Machine-learning estimates for materials that may not exist

We ran ML-r2SCAN on BaCu4Sn4 in No. 12 and found that its reflectance (450 nm) is 58.8 %.